Machine-learning estimates, not calculations

Calculations on a complex of a W atom occupying a Ga lattice site and a Hf atom occupying a Ga lattice site in β-Ga2O3 (C2/m, #12) with ML-estimated hybrid DFT (HSE06) (remark: shallow levels aren't counted) yield a transition level ε(+2/+1) measured from the VBM of 3.16 eV.
Calculations on a complex of a Ti atom occupying a Zn lattice site and antisite Ga on the Zn sublattice in ZnGaInO4 (P2/m, #10) (ordered mixed crystal) with ML-estimated hybrid DFT (HSE06) yield a binding energy ((Ga_Zn-Ti_Zn)^{+3} formed from Ga_Zn^{+1} + Ti_Zn^{+2}, positive = bound) of -0.66 eV.
With ML-predicted hybrid DFT (HSE06), we obtain for Ta on Zr's site next to Ta on Zr's site in monoclinic ZrO2 (P21/c) a binding energy (Fermi level at the conduction band minimum, positive = bound) of 0.18 eV.
Calculations on vacancy-mediated Re diffusion on the Si sublattice in diamond-cubic Si (q = -1) with ML-predicted hybrid DFT (HSE06) yield a migration barrier of 2.16 eV.